Estimates, from a fitted model

# ML-estimated heat conductivity [W/(m K)]; ML-estimated melting temperature [kelvin]; ML-estimated volume per atom [Å³]; ML-estimated Debye temperature [K]; ML-estimated bulk modulus B [GPa]
Cr0.05Fe1.95As (P4/nmm): 5.2 1200 13.0 303 150
hafnium gold carbide (HfAu8C7): 6.3 1100 15.6 194 100
ytterbium tin sulfide (Yb2Sn2S7): 1.15 1300 23 260 57
CoSb0.24Se2.76: 2.43 1200 19.0 313 80
europium strontium silver phosphide (Eu0.85Sr0.15AgP): 1.65 1400 23 245 62
YCoSn (F-43m): 2.98 1600 20 313 90
aluminum copper phosphide (AlCuP2) (I-42d, tetragonal): 17.2 1300 17.5 390 100
YbRu4P2: 10.2 1900 14.5 332 200
tantalum platinum sulfide (Ta2PtS6): 14.9 1600 19.3 236 54
MgSiN2Yb0.017Eu0.003O0.03: 18.6 2100 10.8 862 180
SnGeTe3: 1.22 790 31 151 28
HfSbRh: 9.6 2000 20 297 150
Sm(SH)3: 1.45 770 15.9 280 35
Ba7ErTm6B3O22: 1.45 2100 15.0 358 120
ZrNiP: 11.4 2000 14.1 448 170
Ga2Si2O7: 7.9 1700 10.9 613 140
Li0.98Rb0.02IO3 (P63, hexagonal): 1.03 730 13.6 292 37
strontium tin arsenide (SrSnAs2): 1.74 1200 28 223 46
Na9SbTe6: 0.65 950 31 172 20
zinc beryllium selenide (Zn0.44Be0.56Se): 9.0 1700 19.4 346 76
beryllium mercury selenide (Be0.16Hg0.84Se): 0.69 1000 26 159 56
thulium aluminum oxide (TmAlO3): 6.9 2200 10.0 602 210
Sn0.7Ge0.3Se: 0.88 910 26 194 36
AgCeGe2Zn2: 4.88 1200 19.5 277 77